Surrogate-model predictions

diamond-cubic Ge (Fd-3m, No. 227), N in an interstitial position next to Ga on a lattice site / ML-predicted HSE06 / pair binding energy for neutral pair from neutral constituents (positive = bound) 1.02 eV
wurtzite ZnO, substitutional Ge on the Zn site next to substitutional C on the O site / estimated HSE06 / pair binding energy for Fermi energy at the conduction band edge (positive = bound) 2.11 eV
diamond cubic Si (Fd-3m, No. 227), O in an interstitial position next to Cu in an interstitial position / ML-HSE06 / pair binding energy for neutral pair from neutral constituents (positive = bound) 0.24 eV
monoclinic HfO2 (P21/c), Lu on Hf's site next to interstitial Fe / ML-estimated HSE06 / pair binding energy for Lu_{Hf}^- + Fe_{i}^4+ ⇌ (Lu_{Hf}–Fe_{i})^3+ (positive = bound) 1.22 eV